# Predictions of a model fitted to DFT for real and hypothetical materials (not simulated directly)

Mg14ScY in P4/mmm by ML-r²SCAN => negative ratio of transverse to axial strain 0.27
Al3Ir2Co in P4/mmm by ML-r²SCAN => ε2 at 5 eV excluding the intraband (Drude) term 7.2
ZnNiCoSn in F-43m by ML-r²SCAN => Debye temperature θD 353 K
AgSnTe2 in P4/mmm by ML-r²SCAN => magnetic moment 0.00 μB/atom